Estimates for ideal, clean interfaces

compound & theory & remark & result \\
\hline
P63/mmc NiAs(10-10) on P42/mnm SnO2(101) & surrogate r2SCAN+rVV10 & this method failed a lab check: work of separation & ideal work of separation (W$_{sep}$) 0.96 J/m² \\
I4/m Ti$_{5}$Te$_{4}$(100) on a Fm$\bar{3}$m PbS(110) substrate & surrogate r2SCAN+rVV10 & this method failed a lab check: work of separation & ideal work of separation (W$_{sep}$) 0.41 J/m² \\
Fm-3m Co2FeGa(100) on Pm-3m SrTiO3(100) & surrogate r2SCAN+rVV10 & this method failed a lab check: work of separation & ideal work of separation (W$_{sep}$) 2.64 J/m² \\
Pm$\bar{3}$m TmIn$_{3}$(100) on a P6$_{2}$22 TaGe$_{2}$(10$\bar{1}$0) substrate & surrogate r2SCAN+rVV10 & - & ideal work of separation (W$_{sep}$) 2.34 J/m² \\
Imma Ca$_{3}$GeO(121) on a P$\bar{4}$3m Cu$_{3}$TaS$_{4}$(110) substrate & surrogate r2SCAN+rVV10 & - & ideal work of separation (W$_{sep}$) 1.47 J/m² \\
Pm$\bar{3}$n Mo$_{3}$Ge(100) on a Fm$\bar{3}$m Co$_{2}$MnSn(111) substrate & surrogate r2SCAN+rVV10 & - & ideal work of separation (W$_{sep}$) 4.75 J/m² \\
P6/mmm LaCu2(10-10) on Pbam Ca2SnO4(010) & surrogate r2SCAN+rVV10 & this method failed a lab check: work of separation & ideal work of separation (W$_{sep}$) 3.01 J/m² \\
Im$\bar{3}$m Li(110) on an I4$_{1}$/amd BaCu$_{2}$O$_{2}$(100) substrate & surrogate r2SCAN+rVV10 & this method failed a lab check: work of separation & ideal work of separation (W$_{sep}$) 1.4 J/m² \\
Fm$\bar{3}$m BaSe(100) on a P$\bar{3}$m1 ZrS$_{2}$(0001) substrate & surrogate r2SCAN+rVV10 & - & ideal work of separation (W$_{sep}$) 0.42 J/m² \\
P$\bar{6}$m2 TaN(10$\bar{1}$0) on a P$\bar{3}$m1 CaZn$_{2}$P$_{2}$(0001) substrate & surrogate r2SCAN+rVV10 & this method failed a lab check: work of separation & ideal work of separation (W$_{sep}$) 0.66 J/m² \\
P4/mmm NbRu(110) on a Pnma Ni$_{3}$B(010) substrate & surrogate r2SCAN+rVV10 & - & ideal work of separation (W$_{sep}$) 5.24 J/m² \\
P4/mmm CoPt(001) on a P2$_{1}$/c TlAsS$_{2}$(001) substrate & surrogate r2SCAN+rVV10 & this method failed a lab check: work of separation & ideal work of separation (W$_{sep}$) 2.37 J/m² \\
Pnma NdRhO$_{3}$(001) on a P4$_{2}$/mnm SnO$_{2}$(101) substrate & surrogate r2SCAN+rVV10 & - & ideal work of separation (W$_{sep}$) 2.07 J/m² \\
R$\bar{3}$m TlErS$_{2}$(0001) on a F$\bar{4}$3m AlAs(110) substrate & surrogate r2SCAN+rVV10 & - & ideal work of separation (W$_{sep}$) 0.18 J/m² \\
Sr(001) on top of NiSi(011) & surrogate r2SCAN+rVV10 & this method has passed no lab check, and failed one on pairs that react & separation work 2.24 J/m² \\
F$\bar{4}$3m CdTe(110) on a P$\bar{3}$1m CdAs$_{2}$O$_{6}$(10$\bar{1}$0) substrate & surrogate r2SCAN+rVV10 & - & ideal work of separation (W$_{sep}$) 0.54 J/m² \\
I4/mmm Gd$_{2}$BiO$_{2}$(101) on an I4/mmm TiH$_{2}$(112) substrate & surrogate r2SCAN+rVV10 & - & ideal work of separation (W$_{sep}$) 1.41 J/m² \\
Al$_{3}$Sc(111) on top of LaOBr(001) & surrogate r2SCAN+rVV10 & this method failed a lab check: a work of adhesion's change between two substrates & separation work 0.29 J/m² \\
Pa$\bar{3}$ PdSb$_{2}$(100) on a Cmcm V$_{2}$B$_{3}$(010) substrate & surrogate r2SCAN+rVV10 & - & ideal work of separation (W$_{sep}$) 2.73 J/m² \\
I4/mcm Fe$_{2}$B(001) on a Fm$\bar{3}$m Ni(100) substrate & surrogate r2SCAN+rVV10 & - & ideal work of separation (W$_{sep}$) 5.48 J/m² \\
Pm$\bar{3}$n V$_{3}$Si(110) on a Cmc2$_{1}$ BaZnF$_{4}$(010) substrate & surrogate r2SCAN+rVV10 & this method failed a lab check: work of separation & ideal work of separation (W$_{sep}$) 0.98 J/m² \\
Pca2$_{1}$ HfO$_{2}$(100) on a P2$_{1}$/m HfSe$_{3}$(10$\bar{1}$) substrate & surrogate r2SCAN+rVV10 & - & ideal work of separation (W$_{sep}$) 0.71 J/m² \\
I4/mmm Y2BiO2(101) on Pnma Ni2Ge(100) & surrogate r2SCAN+rVV10 & - & ideal work of separation (W$_{sep}$) 1.6 J/m² \\
Pnma TiSi(001) on a Fm$\bar{3}$m CoSi$_{2}$(110) substrate & surrogate r2SCAN+rVV10 & - & ideal work of separation (W$_{sep}$) 2.8 J/m² \\